crystal & symmetry & functional & heat of formation [eV/atom] \\
\hline
La12Al2Fe2Ni3 & C2/m & ML-r²SCAN & -0.10 \\